Properties predicted by machine learning for materials that may not exist.

With ML-r2SCAN meta-GGA, we obtain for Ge and Co on each other's sites in MgCo2Ge [Fm-3m] (charge: 0) an energy to exchange two nearby atoms of 1.90 eV.
With ML-r²SCAN+U+rVV10, we obtain for Tl3CeBr6 [P21/c] (at 300 K) an isotopically pure lattice thermal conductivity of 0.33 W/(m K).
Calculations on a Ba$_2$OTe(001) (P4/nmm)/SrTiO$_3$(100) (Pm-3m) stack with ML-r²SCAN+rVV10 with HSE06 band edges yield a valence offset (film less substrate) of 2.12 eV.
Calculations on orthorhombic Er$_6$TaGe$_{11}$Se$_4$ [#65] with ML-r2SCAN meta-GGA yield a phonon-limited resistivity at 300 K of 39.2 μΩ cm.
Calculations on Sn0.53125I0.46875/Si on Ge(001) with ML-HSE06 + SOC (remark: this method failed a lab check) yield an electron barrier from the first layer into the second of -0.66 eV.
Calculations on a crystalline NbPd gate on a-ZrO$_2$, interfacial oxygen 4.5 nm⁻² with ML-r2SCAN meta-GGA (remark: a learned potential made the glass) yield a unrelaxed work of separation of 3.43 J/m².
With an ML model of the study of adsorption in HSE06 (starting from r²SCAN's structures), we obtain for rhombohedral Ba$_2$AuO$_2$Br(10-11) surface [#166] an adsorption energy of F by HSE06 of 0.38 eV.
With ML-r2SCAN meta-GGA, we obtain for orthorhombic Sc$_2$NbO$_5$F [#29] a hole mass of 3.6 m_e.
Calculations on rhombohedral Tb$_4$B$_2$Ni [#166] with ML-r2SCAN meta-GGA yield a shear modulus of 28.0 GPa.
With ML-r2SCAN meta-GGA, we obtain for I in Cu at 450 K a free energy of segregation to grain boundaries of -1.31 eV.
Calculations on rhombohedral Cd$_4$PtO$_6$ [#167] with ML-r2SCAN meta-GGA yield an electron effective mass of 0.267 electron masses.
Calculations on amorphous Al1O1.09N0.27 on SiGe with ML-r²SCAN with hybrid band edges (remark: a learned potential made the glass; this method failed a lab check) yield an electron barrier of 1.78 eV.
Calculations on a neutral vacant Cu site in orthorhombic Ag$_3$CuPt$_2$ [#51] (Cu-rich) with ML-r2SCAN meta-GGA yield a formation energy of 0.90 eV.
With an ML model of a learned potential, we obtain for SiAs glass (atomic ratio Si:As = 33:67) a density of 4.00 g/cm³.
With ML-HSE06 hybrid DFT, we obtain for orthorhombic In$_4$BrCl$_3$ [#31] a predicted band gap of 1.88 eV.
With ML-r²SCAN+rVV10, we obtain for a neutral vacant In site in rhombohedral InAlN$_2$ [#160] (In-rich) a formation energy of 5.38 eV.
With ML-r2SCAN meta-GGA, we obtain for triclinic CuAg$_2$Ge$_9$Bi$_4$Te$_{18}$Se$_4$ [#1] a predicted band gap of 0.00 eV.
Calculations on monoclinic Cs$_2$Au$_2$HgBi$_2$ [#12] (temperature: 300) with ML-r2SCAN meta-GGA yield a mean lattice thermal conductivity with one isotope of each element at 300 K by the Boltzmann equation in r2SCAN of 0.34 W/(m K).
Calculations on monoclinic Sc$_2$InCu$_3$SnS$_6$O [#7] with ML-HSE06 with spin-orbit coupling where it matters, averaged at 300 K, over all directions yield a mean hole mass in HSE06 of 1.37 mₑ.
Calculations on amorphous Ge22Se60As18 with ML-r²SCAN with HSE06's shift (remark: a learned potential made the glass; this method failed a lab check) yield a predicted Tauc gap of 1.65 eV.
Calculations on Ca2InSbO6 [P21/c] with ML-HSE06 hybrid DFT yield an electronic permittivity of 3.70.
With ML-r²SCAN+U, we obtain for TiSeO4 [Cmcm] an electron effective mass of 1.31 electron masses.
Calculations on I4/mmm Sr2TiO4(001) on Cmce PrOS(201) with ML-r²SCAN+rVV10 (remark: this method failed a lab check) yield a work of separation of 0.81 J/m².
Calculations on trigonal BiZrRuO$_6$(11-21) surface [#149] with ML-r2SCAN meta-GGA yield an ionization energy of 6.03 eV.
Calculations on a KF(100) (Fm-3m)/SrF$_2$(110) (Fm-3m) stack, lattice match 2 with ML-r²SCAN+rVV10 with HSE06 band edges yield a valence offset (film less substrate) of 0.46 eV.
Calculations on C/H site exchange in monoclinic C$_8$H$_{17}$BrN$_2$ [#4] (charge: 0) with ML-r2SCAN meta-GGA yield an energy to exchange two nearby atoms of 1.16 eV.
Calculations on rhombohedral Al$_2$BiSb [#160] with ML-r2SCAN meta-GGA yield an electronic permittivity by r2SCAN of 12.3.
Calculations on Cr6CdCo2O12 [C2] with ML-r²SCAN+U and HSE06 yield a static dielectric constant of 10.9.
Calculations on the β-(Al$_{0.75}$Ga$_{0.25}$)$_2$O$_3$–β-AlIn$_{0.25}$Ga$_{0.75}$O$_3$ heterointerface, coherently strained to (010)-oriented β-Ga$_2$O$_3$ with an ML model of a dielectric-dependent hybrid + SOC (remark: this method failed a lab check) yield a hole barrier from the first layer into the second of -0.04 eV.
With ML-r2SCAN meta-GGA, we obtain for Mo/Rh site exchange in orthorhombic MoRh [#51] (charge: 0) an energy to exchange two nearby atoms of 0.90 eV.
Calculations on GaSbTe glass (atomic ratio Ga:Sb:Te = 9:21:70) with ML-r²SCAN+rVV10 (remark: a learned potential made the glass) yield a Young's modulus of 21.5 GPa.
Calculations on HfS$_5$ in bilayer form with ML-r²SCAN+rVV10 (remark: this method failed a lab check) yield a work of separation of 0.278 J/m².